These calculated values have been blurred a little, so none is exact

Compound  System  Theory  Migration energy along [0 0 1] [eV]
polar orthorhombic HfO2  diffusion of interstitial Fe, neutral, unpaired electrons: 2  approximate HSE06 hybrid DFT  1.81